Estimates, from a fitted model

For each compound: ML-estimated elastic constant c11 [GPa]; ML-estimated room-temperature thermal conductivity [W/(cm K)]
Ti1.28Ni0.72 | 202 0.0358
Nb0.1869Ta0.0921Mo0.732Co1.989 | 364 0.163
V0.95Cr0.05 | 242 0.284
Al7Li9 | 79 0.58
HfRu2Si2 | 326 0.206
Zr0.89Y0.11O1.909 | 364 0.0273
Li0.2Ni0.8O | 297 0.136
Ag2Cl4Fe | 41.2 0.0053
OsW3 [Pm-3n] | 617 0.180
TiB0.1379O1.8321 | 315 0.0285
CeC | 146 0.106
BiIrO3 | 289 0.0500
Hf3In6Sn2 | 142 0.159
Mn4H2Se3O11 | 97 0.0166
Cr2K3LiO8 [P-3m1] | 53 0.0181
EuPt4Sb12 | 144 0.0198
Rh0.2Pt0.8 | 348 0.54
NRb3 [Pm-3m] | 17.4 0.0136
Pr2S5Se2Sr4 | 93 0.0128
Yb0.75Fe0.25 | 46.4 0.0134
B2Br7K | 16.4 0.0068
CoSn5Tb | 129 0.181
Mg2.6La0.4Mo2Al18 | 152 0.058
Pt0.26Ni0.74 | 276 0.99
AlNaS2 | 67 0.0318
B2OW5 | 533 0.216
Si0.91Sn0.09 [Fd-3m] | 144 0.278
ordered K0.5Na0.5Cl | 44.9 0.0385
Er12Fe2.1In2.9 [I4/mmm] | 98 0.0099
Al5Rh3 [P-4n2] | 266 0.290
CoCl (cobalt monochloride) | 70 0.0385
Br6STl2 | 24.7 0.0051